Machine-learning estimates for materials that may not exist (not first-principles results):

When Li6Mg5GeSe9 (R-3) is calculated with ML-r²SCAN, the atomic volume is 19.8 A^3/atom.